Estimates, from a fitted model

Table. ML-estimated band gap E_g [eV].
Fe4Te3Se0.3S0.7 0.50
Tb(AlS2)3 2.86
CsCa2Ta3S10 1.45
Mg0.01NiO6Sr1.99Te 3.83
Tm6Al2ZnSe4S9 2.69
Mg0.12Ga1.88O3 5.09
Ag2NiGe3S8 1.93
ScH6I0.7N2Cl2.3 3.56
Cs4Sc4Ga2S11 2.85
K2PdBr6 (potassium hexabromopalladate(IV)) 1.60
monoclinic CoGd2O12Se4 (space group P21/c) 3.79
Al0.4In0.6Ag1.75As5.75Se11 1.38
RbYbZnO3 3.72
K2Al2Ir2O7 1.85
H8P5N5 3.98
cubic Ni2TiO4 (nickel orthotitanate) (space group Fd-3m) 2.82
TiSbRh0.05Ir0.95 (space group F-43m) 1.86
cubic Gd2Ge2Se7 (space group Fd-3m) 1.38
KGe2Sb2O12 3.69
SrLa5Er3Ti3O19 3.65
BaDyCuSe3 1.96
RbYb(SnS3)2 1.72
Cs4HgSe4HS0.125O0.375 1.78
orthorhombic Ba0.04B0.96SF7 (space group Pnma) 6.88
BaSi4Rh2S6 1.52
AgGa0.8La0.2Se2 1.72
BaZrS1.1Se1.9 1.43
Mo0.7W0.3O2 0.86
SrIr0.73Rh0.27O3 0.36
Yb7O5F11 4.85
Y3.16Sc0.84S6 2.17
K3Ga3Si7O20 6.67